Estimates for ideal, clean interfaces

compound; method; remark; ideal work of separation [J/m²]
La2O2Se (0001)/Bi2Se3 (0001) junction; surrogate r2SCAN+rVV10; -; 0.48
P-6m2 ZrTe(11-20) on I4/mmm ZrH2(112); surrogate r2SCAN+rVV10; -; 1.62
Pt3Si (11-1)/ZrIr3 (111) junction; surrogate r2SCAN+rVV10; -; 4.77
P4/mmm TiAl(110) on R-3m NaLuS2(10-14); surrogate r2SCAN+rVV10; this method failed a lab check: work of separation; 1.48
V3S (110)/TiW (100) [bcc (100)] junction; surrogate r2SCAN+rVV10; -; 4.8
P42/mnm FeF2(110) on Pmn21 Cu2HgSiS4(110); surrogate r2SCAN+rVV10; -; 0.55
NiAs (10-10)/t-HfO2 (100) junction; surrogate r2SCAN+rVV10; this method failed a lab check: work of separation; 0.89
InBi (102)/tetragonal GeO2 (110) junction; surrogate r2SCAN+rVV10; this method failed a lab check: work of separation; 0.59
V3S (100)/NiSi2 (111) junction; surrogate r2SCAN+rVV10; -; 3.03
Fm-3m Rh(100) on C2/m Ni3Sn4(001); surrogate r2SCAN+rVV10; -; 3.78
Tm (0001)/TaP (101) junction; surrogate r2SCAN+rVV10; -; 4.12
AgInO2 (01-12)/RbCaF3 (100) junction; surrogate r2SCAN+rVV10; -; 0.94